Surrogate-model predictions

ML-predicted r2SCAN+rVV10 run on tetragonal PrSF(001)/tetragonal Ca₂ZnN₂(001) junction finished: work per unit area to separate the interface into two free surfaces = 0.68 J m-2